Learned estimates of DFT results for known or invented materials (not first-principles results).

We ran ML-DFT-r2SCAN on BaGaZn4 (space group P6/mmm, hexagonal) and found that its cohesive energy with spin-orbit coupling is 2.06 eV/atom.
When HfRuPt2 (space group P4/mmm, tetragonal) is calculated with ML-DFT-r2SCAN, the interband ε2 (5 eV) is 11.5.
When the MoSe2(0001) (P6_3/mmc)/Ag2O3(010) (Fdd2) interface, lattice match 2 is calculated with ML-r2SCAN+rVV10, the interface dipole is -1.36 eV.
We ran ML-r2SCAN+rVV10 and HSE06 on SrMg3MnSn3Te8 (space group Pmn2_1, orthorhombic) and found that its size of hydrostatic d is 3.29 pC/N.
We ran ML-DFT-r2SCAN on Pd3Tl2S2 (space group P-3) and found that its hydrostatic bulk modulus is 53 GPa.
When gallium at the germanium position (GaGe) in GeS (space group Pnma, orthorhombic) (growth conditions giving the lowest defect formation energy) is calculated with ML-r2SCAN+rVV10 with HSE06 band edges (remark: further charges may be stable), the formation energy with Fermi level at valence band top (charge -1) is 1.74 eV.
When Y4FeAl3 (space group Pmm2) is calculated with ML-DFT-r2SCAN, the hydrostatic bulk modulus is 61 GPa.
We ran ML-r2SCAN+U shifted to the HSE06 gap on Rb2PrCl6 (space group C2/m, monoclinic) and found that its refractive index at 589 nm is 1.71.